The following values are all machine-learning estimates of the named functional's results, rather than calculations or measurements. Some random noise has been added.

Turning to the Sc(0001)/CrB-type VB(101) interface after the addition of Cl at an areal density of 5.9 nm^-2 (remark: this method has passed no lab check, and failed one on pairs that react), the estimated r2SCAN+rVV10 film-substrate work of separation (including relaxation, with the impurity remaining on the surface where it is more stable) amounts to about 2.11 J/m².
Estimated relaxed adhesion energy (work per area to split the interface, minimized over which surface keeps the impurity) for the Rh(111)/HfO2(001) (baddeleyite structure) stack with an amount of S equivalent to 0.38 ML between the layers (remark: not checked against measurements) (estimated r2SCAN): about 0.03 J/m².
In the case of an overlayer of AgMg(110) on baddeleyite-type ZrO2(111) with 4.0e14 atoms/cm² of O at the buried interface (remark: this method failed a lab check: a work of adhesion's change between two substrates), the work of separation (relaxed, with the impurity staying on whichever surface gives the lower energy) from estimated r2SCAN+rVV10 is 1.8 J/m².
Estimated r2SCAN+rVV10 predicts the relaxed film-substrate work of separation for RuAl(110) on rhombohedral perovskite-type LaAlO3(10-14) with 7.4 atoms of N per square nanometre trapped beneath the film (remark: this method failed a lab check: a work of adhesion's change between two substrates) to be 2.0 J/m².
Based on estimated r2SCAN+rVV10, the relaxed separation work (lower of the values for leaving the impurity on the film or on the substrate) for an overlayer of Ir(111) on ilmenite-type ZnTiO3(0001) with 6.8 atoms/nm² of C at the buried interface (remark: this method failed a lab check: a work of adhesion's change between two substrates) is estimated at about 1.15 J/m².
When VN(110) (rock salt structure) coated with Ni(111), with 8.4e14 atoms/cm² of Cl at the boundary (remark: this method has passed no lab check, and failed one on pairs that react) is treated with estimated r2SCAN+rVV10, the film-substrate work of separation (including relaxation, with the impurity remaining on the surface where it is more stable) is 0.84 J/m2.
As for the Ga(010)/FeSi-type CoSi(001) interface with 1.3e15 atoms/cm² of Cr (remark: not checked against measurements), the work of adhesion (energy per area to part the interface into relaxed surfaces, leaving the impurity where the energy is lower) with estimated r2SCAN comes out at 3.3 J/m2.
Estimated r2SCAN+rVV10 | a film of CuZn(110) on Fe2P-type Pd2Si(10-11) with 8.2 atoms of O per square nanometre at the interface (remark: this method has passed no lab check, and failed one on pairs that react) | relaxed interfacial work of separation | about 1.8 J/m2
Note that the estimated r2SCAN+rVV10 work of adhesion (energy per area to part the interface into relaxed surfaces, leaving the impurity where the energy is lower) for Re(0001) in contact with Pb-ended PbTiO3(100) (tetragonal perovskite structure) across an interface containing 7.7 atoms of S per square nanometre (remark: this method failed a lab check: a work of adhesion's change between two substrates) is 0.50 J/m².
The estimated r2SCAN data give the work of separation for Cr(110)/VSi-ended A15-type V3Si(001) with Mn at an areal density of 3.8 nm^-2 between film and substrate (remark: not checked against measurements) as 4.8 J/m2.
Checked the estimated r2SCAN+rVV10 work of separation (relaxed, with the impurity staying on whichever surface gives the lower energy) for Bi(0001) in contact with Ta-ended aluminium diboride-type TaB2(0001) across an interface containing an amount of O equivalent to 2.00 ML (remark: this method has passed no lab check, and failed one on pairs that react) and got 0.5 J/m².
